Rough figures, taken from calculations and perturbed at random

W at a site normally held by Hf adjacent to a vacancy on the O sublattice in monoclinic HfO2 [P21/c] was studied in approximate HSE06, where its stabilization energy of the pair in W_Hf(+1) + v_O(+2) → W_Hf–v_O(+3) equals -0.42 eV.